Surrogate-model predictions

Compound & Functional & Remark & Work of interfacial separation [J/m²] \\
\hline
orthorhombic Ru5Si3(100) on top of orthorhombic Ta3N5(001) & estimated r2SCAN+rVV10 & this method failed a lab check: work of separation & 3.51 \\
I-42d CaGeN2(001) on R-3m NaInS2(10-14) & estimated r2SCAN+rVV10 & - & 1.12 \\